Estimated by a model fitted to DFT

ML-r2SCAN+rVV10 run on La(111)/InTaO₄(1̄11) (wolframite type) interface (remark: this method failed a lab check: a work of adhesion's change between two substrates) finished: work of separation = 2.91 J m-2
ML-r2SCAN+rVV10 run on tetragonal MoO₂(001)/SiO₂(001) (P4₁2₁2) interface (remark: this method failed a lab check: work of separation) finished: work of separation = 3.44 J m-2
ML-r2SCAN+rVV10 run on CuAu(101)/TiN(110) (rock salt type) interface (remark: this method has passed no lab check, and failed one on pairs that react) finished: work of separation = 2.59 J m-2
ML-r2SCAN+rVV10 run on Fm-3m Cs2PtCl6(111) on F-43m GaN(111)A finished: work of separation = 0.45 J m-2